crystal & method & remark & ideal work of separation [J/m2] \\
\hline
SiC(111)B (F-43m)/HfS3(001) & ML-r2SCAN+rVV10 & this method failed a lab check & 0.91 \\